| crystal | space group | method | static dielectric constant κ |
|---|---|---|---|
| La₂Te₂S | Cmcm | ML-r²SCAN | 19 |
| La₂ZnCoO₆ | R3̄ | ML-r2SCAN+U and HSE06 | 26 |